Pt (Pm3̄n, No. 223), isolated Ru solute atom / ML-r2SCAN meta-GGA / solution enthalpy referenced to the pure solute element -0.10 eV
SnCu₃Zn₂Zr₈ (I4mm, No. 107) / ML-r2SCAN meta-GGA (remark: without LO-TO splitting) / highest-frequency Γ mode without LO–TO splitting 233 cm-1
glassy Zr₁₈.₁La₈.₇Hf₈O₆₅.₂ / ML-r²SCAN with HSE06's shift (remark: a learned potential made the glass; this method failed a lab check) / estimated Tauc optical gap 5.23 eV
glassy Ta₂₄.₉Y₅.₁O₇₀ / ML-r²SCAN+rVV10 (remark: a learned potential made the glass) / energy of formation ΔEf -3.16 eV per atom
ordered Ca₀.₅Sr₀.₅TiO₃ (I4mm, No. 107), (100) surface / ML-r2SCAN meta-GGA / ionization energy 6.48 eV
Ga₄In₂O₉ (C2/m, No. 12) / ML-HSE06 hybrid DFT / estimated energy band gap 3.58 eV
glassy boron-tellurium-selenium (29 at.% B, 65 at.% Te and 6 at.% Se) / ML-r²SCAN+rVV10 (remark: a learned potential made the glass) / energy of formation ΔEf 0.02 eV per atom
In2GaSbTe3 (R-3m) / ML-r²SCAN+D4 / modulus of rigidity (G) 14.9 GPa
TiPd on a ZrO₂ substrate / ML-r2SCAN meta-GGA (remark: a learned potential made the glass) / W_sep (unrelaxed) 3.29 J m⁻²
Bi₂As₂TeSe₂ (R3̄m, No. 166) / ML-r²SCAN+D4 / bulk modulus K 33.0 GPa
Zr₂N (Pnnm, No. 58), (110) surface / ML-r2SCAN meta-GGA / electron work function 3.26 eV
glassy tin-silicon-antimony-tellurium (9 at.% Sn, 18 at.% Si, 33 at.% Sb and 40 at.% Te) / ML-r2SCAN meta-GGA (remark: a learned potential made the glass) / DC dielectric constant 30.9
ordered AgInTe₀.₅S₁.₅ (C2, No. 5) / ML-r2SCAN meta-GGA / modulus of rigidity (G) 13.9 GPa
Ge (R-3m), dilute Ti solute / ML-r²SCAN+rVV10 / solution enthalpy referenced to the pure solute element 0.75 eV
Co₁₄La₆Sb₃ (Cm, No. 8) / ML-r2SCAN meta-GGA / bulk modulus K 80 GPa
Mo (110) on a V-ended 211 MAX-structured V₂AlC (0001) substrate / ML-r²SCAN+rVV10 (remark: this method failed a lab check) / work of separation W_sep 5.66 J m⁻²
glassy Si₂₁.₃Te₇.₈Zn₆.₄O₆₄.₅ / ML-r²SCAN+rVV10 (remark: a learned potential made the glass) / density 3.46 g/cc
Mo₈YbEu₄Cs₃O₃₂ (P1, No. 1), neutral O vacancy (V_O), under oxygen-rich conditions / ML-r2SCAN meta-GGA / E_form 1.88 eV
Si0.0625Ge0.9375/In0.25Al0.75As0.3125P0.6875 on Si0.5Ge0.5(001) / ML-HSE06 with spin–orbit coupling (remark: this method failed a lab check) / ΔEc (second layer relative to the first layer) -0.17 eV
Cr (Im3̄m, No. 229), isolated Al solute atom / ML-r2SCAN meta-GGA / solution enthalpy referenced to the pure solute element -0.40 eV
ZnO (101̄0) with a Ni₃Sn₄ overlayer / ML-r²SCAN with HSE06 band edges (remark: this method failed a lab check) / ΦBn 0.05 eV
TaN (101̄1) [P6̄2m] covered by AuCu3-type TmIn₃ (110) / ML-r²SCAN+rVV10 (remark: this method failed a lab check) / work of separation W_sep 2.22 J m⁻²
Cs3LaAc2O6 (C2/m), (010) surface, from the bulk band edges / ML-r2SCAN meta-GGA / ionization energy 2.86 eV
film of Si₂Ga₂O₇ on GaAs / ML-r²SCAN with hybrid band edges (remark: a learned potential made the glass; this method failed a lab check) / ΔEc (insulator relative to the semiconductor) 1.53 eV